Formula; Symmetry; Method; Formation energy per atom [eV per atom]
Cr12As3PO24; P-3, trigonal; ML-r²SCAN+U+rVV10; -2.05
Y2Lu3Hf3V4Si4; Pmm2, orthorhombic; ML-r²SCAN+rVV10; -0.47
YSiBO5; P-1, triclinic; ML-DFT-r2SCAN; -3.22
Hf9Ga2FeC2N3; R3m; ML-rev-vdW-DF2; -1.09
W6TeBr3Cl7; R32, rhombohedral; ML-HSEsol; -0.73
Na2ZnO2; P63/mmc; ML-r²SCAN+rVV10; -1.51
C2H6Cl3O2Ta; P-1, triclinic; ML-r²SCAN+rVV10; -0.97
Zn2Cu5Rh9Au3; P42/mcm; ML-DFT-r2SCAN; -0.04
HfTaInC; P6_3mc, hexagonal; ML-DFT-r2SCAN; -0.63
Ag3Mn3O8; P4_332, cubic; ML-DFT-r2SCAN; -1.33
La2Pt4Al3; Pnnm, orthorhombic; ML-DFT-PBEsol; -1.08
IrN2O7; P1, triclinic; ML-r²SCAN+rVV10; -0.37
Ga2Si2O7; C2/c, monoclinic; ML-DFT-r2SCAN; -2.57
Ca2CrN3; P6_3/mmc, hexagonal; ML-DFT-r2SCAN; -1.03
Sc2Sb4TaAl; Amm2, orthorhombic; ML-DFT-r2SCAN; -0.52
Cd3Fe3Co5Po3; Cmmm, orthorhombic; ML-DFT-r2SCAN; 0.13